Output of a DFT surrogate for possibly hypothetical materials:

When C14H10O6U (C2/m, #12) is calculated with ML-DFT (r2SCAN), the average linear thermal expansion coefficient at 300 K is 17.0 ppm/K. When the Li2Ag2Ge (12-38) surface (R-3m, #166) is calculated with an ML model of the study of adsorption in HSE06+D4 (starting from r2SCAN's structures), the OH adsorption energy (HSE06+D4) is -1.18 eV.